{"formula": "Sn₂In₃I₅Cl₂", "sg": "P4/mmm", "xc": "ML-r2SCAN meta-GGA", "remark": "without LO-TO splitting", "highest phonon wavenumber at q = 0 (without LO–TO splitting) [cm^-1]": 177}
{"formula": "Si₂P₂S₆", "sg": "Pc", "xc": "ML-r2SCAN+rVV10", "remark": "without LO-TO splitting", "highest phonon wavenumber at q = 0 (without LO–TO splitting) [cm^-1]": 666}
{"formula": "Ta₂Ni₂O₇", "sg": "P-1", "xc": "ML-r2SCAN meta-GGA", "remark": "without LO-TO splitting", "highest phonon wavenumber at q = 0 (without LO–TO splitting) [cm^-1]": 875}
{"formula": "Ge5Te2S8", "sg": "I-4", "xc": "ML-r2SCAN meta-GGA", "remark": "without LO-TO splitting", "highest phonon wavenumber at q = 0 (without LO–TO splitting) [cm^-1]": 409}
{"formula": "BaAcGaTiO6", "sg": "P21/m", "xc": "ML-PBE0", "remark": "without LO-TO splitting", "highest phonon wavenumber at q = 0 (without LO–TO splitting) [cm^-1]": 780}
{"formula": "CaZnOSe", "sg": "P21", "xc": "ML-r2SCAN meta-GGA", "remark": "without LO-TO splitting", "highest phonon wavenumber at q = 0 (without LO–TO splitting) [cm^-1]": 578}
{"formula": "Sn2GeSb2Se6", "sg": "Cmc21", "xc": "ML-r2SCAN+rVV10", "remark": "without LO-TO splitting", "highest phonon wavenumber at q = 0 (without LO–TO splitting) [cm^-1]": 218}
{"formula": "C₈H₈O₄W", "sg": "Aea2", "xc": "ML-r2SCAN+rVV10", "remark": "without LO-TO splitting", "highest phonon wavenumber at q = 0 (without LO–TO splitting) [cm^-1]": 3162}
{"formula": "FeNb3(PO4)6", "sg": "R3", "xc": "ML-r2SCAN meta-GGA", "remark": "without LO-TO splitting", "highest phonon wavenumber at q = 0 (without LO–TO splitting) [cm^-1]": 1279}
{"formula": "CrY₃O₆", "sg": "Ia-3", "xc": "ML-r2SCAN+U", "remark": "without LO-TO splitting", "highest phonon wavenumber at q = 0 (without LO–TO splitting) [cm^-1]": 611}
{"formula": "TiGeBiTe", "sg": "Imma", "xc": "ML-r2SCAN meta-GGA", "remark": "without LO-TO splitting", "highest phonon wavenumber at q = 0 (without LO–TO splitting) [cm^-1]": 241}
{"formula": "MnMgAsF₇", "sg": "C2/c", "xc": "ML-r2SCAN+U", "remark": "without LO-TO splitting", "highest phonon wavenumber at q = 0 (without LO–TO splitting) [cm^-1]": 616}
{"formula": "C3H5N5O3Mg", "sg": "Cc", "xc": "ML-r2SCAN+rVV10", "remark": "without LO-TO splitting", "highest phonon wavenumber at q = 0 (without LO–TO splitting) [cm^-1]": 3574}
{"formula": "Ga₃Y₂Si₂", "sg": "C2/m", "xc": "ML-r2SCAN meta-GGA", "remark": "without LO-TO splitting", "highest phonon wavenumber at q = 0 (without LO–TO splitting) [cm^-1]": 365}
{"formula": "PdSb₇Te₁₆F₄₈", "sg": "P1", "xc": "ML-r2SCAN+rVV10", "remark": "without LO-TO splitting", "highest phonon wavenumber at q = 0 (without LO–TO splitting) [cm^-1]": 672}
{"formula": "Nb₃FeBa₂Rb₂O₁₂", "sg": "R3m", "xc": "ML-PBEsol+U", "remark": "without LO-TO splitting", "highest phonon wavenumber at q = 0 (without LO–TO splitting) [cm^-1]": 812}